Approximate values from a learned model for known or invented materials

ML-DFT (r2SCAN) run on HfScGaFe3Cu2 [P-42m] finished: interband ε2 (1 eV) = 38
ML-DFT (r2SCAN) run on LaPd6P4 [P-6m2] finished: interband ε2 (1 eV) = 37